Machine-learning estimates:

Compound & Theory & Remark & V$_{th}$ shift [V] \\
\hline
amorphous SiO2/HfO2 with an oxide layer of 75% Ag and 25% Ac & ML-r²SCAN & a learned potential made the glass; this method failed a lab check; the HfO2 is largely crystalline & -0.92 \\
amorphous SiO$_{2}$/HfO$_{2}$ interface modified by an oxide layer of 75 at.% Be and 25 at.% Te on a cation basis & ML-r²SCAN & a learned potential made the glass; this method failed a lab check; the HfO2 is largely crystalline & -0.11 \\